Output of a DFT surrogate for materials that may not exist (not first-principles results)

[ML-r2SCAN+rVV10, quasi-harmonic to first order] In2YS4 (R-3m, No. 166): direction-averaged linear expansion coefficient αL(300 K) computed with the r2SCAN functional = 14 ppm/K